Output of a DFT surrogate for real and hypothetical materials (not simulated directly):

ML-r²SCAN+U run on CaMg3Fe2Sb2O12 (space group Pn-3) finished: conduction-band effective mass = 19.3 m₀
ML-r2SCAN run on ZnAlPS (space group No. 160) finished: conduction-band effective mass = 0.38 m₀
ML-r2SCAN run on La6Ti3B3WN15 (space group No. 43) finished: conduction-band effective mass = 0.86 m₀
ML-r²SCAN+rVV10 run on O3Cl (space group No. 9) finished: conduction-band effective mass = 8.2 m₀
ML-r²SCAN+U run on Cs2CaSnF6 (space group No. 225) finished: conduction-band effective mass = 1.17 m₀
ML-r²SCAN+rVV10 run on Cd(CuH4P2S)2(SCuP)2·2H2O (space group No. 2) finished: conduction-band effective mass = 1.57 m₀
ML-r²SCAN+rVV10 run on C20H18Al3N4O18 (space group No. 2) finished: conduction-band effective mass = 14.2 m₀
ML-r²SCAN+U run on CaTiF4 (space group No. 60) finished: conduction-band effective mass = 9.4 m₀
ML-r²SCAN+U run on V2Te3Ti(PO4)6 (space group No. 1) finished: conduction-band effective mass = 18.8 m₀
ML-r²SCAN+rVV10 run on Fr2Na3Br5 (space group No. 12) finished: conduction-band effective mass = 0.34 m₀
ML-r2SCAN run on Ga2GeS4 (space group Pnma) finished: conduction-band effective mass = 0.59 m₀
ML-r²SCAN+rVV10 run on Na2CeNp2Ge2S10 (space group No. 15) finished: conduction-band effective mass = 19.8 m₀
ML-HSE06 with spin-orbit coupling where it matters run on Cd2Ag2SnTe3SeS (space group Cm) finished: conduction-band effective mass = 0.100 m₀
ML-r²SCAN+U run on Ag2CrF8 (space group No. 1) finished: conduction-band effective mass = 5.1 m₀
ML-r2SCAN run on La4ZrMn2S6O4 (space group No. 49) finished: conduction-band effective mass = 1.73 m₀
ML-HSE06 with spin-orbit coupling where it matters, over all directions run on ScGaCO (space group No. 156) finished: conduction-band effective mass = 0.72 m₀
ML-r²SCAN+rVV10 run on Ca2SiS4 (space group No. 70) finished: conduction-band effective mass = 0.67 m₀
ML-r2SCAN run on BaTb2PdO5 (space group No. 127) finished: conduction-band effective mass = 4.4 m₀
ML-r²SCAN+rVV10 run on MnSi12H12C4N2O4 (space group No. 11) finished: conduction-band effective mass = 3.1 m₀
ML-r²SCAN+rVV10 run on C4H10Br4O2 (space group No. 15) finished: conduction-band effective mass = 2.09 m₀
ML-HSE06 with spin-orbit coupling where it matters, over all directions run on NaCuNiSnO4 (space group No. 10) finished: conduction-band effective mass = 0.51 m₀
ML-r²SCAN+rVV10 run on Fr2Cs3Pa3Sb2F30 (space group No. 17) finished: conduction-band effective mass = 45 m₀
ML-r2SCAN run on CaGa2Ge2O8 (space group No. 147) finished: conduction-band effective mass = 0.41 m₀
ML-r2SCAN run on Rb2MgCeO4 (space group No. 10) finished: conduction-band effective mass = 26.8 m₀
ML-r²SCAN+rVV10 run on CsNaO (space group Cmce) finished: conduction-band effective mass = 0.41 m₀
ML-r2SCAN run on In12Ga4Ru2O15 (space group No. 34) finished: conduction-band effective mass = 0.44 m₀
ML-r²SCAN+rVV10 run on Ba3Zr2S7 (space group No. 5) finished: conduction-band effective mass = 0.36 m₀
ML-r²SCAN+rVV10 run on CaSbF5 (space group No. 15) finished: conduction-band effective mass = 1.25 m₀
ML-r2SCAN run on Ra4OF6 (space group No. 137) finished: conduction-band effective mass = 0.48 m₀
ML-r2SCAN run on SrPb2O3 (space group No. 7) finished: conduction-band effective mass = 0.63 m₀
ML-r2SCAN run on ZnAu2(CN)8·8H2O (space group No. 2) finished: conduction-band effective mass = 2.9 m₀
ML-r²SCAN+U run on Ba5Y8Co4O21 (space group No. 87) finished: conduction-band effective mass = 3.7 m₀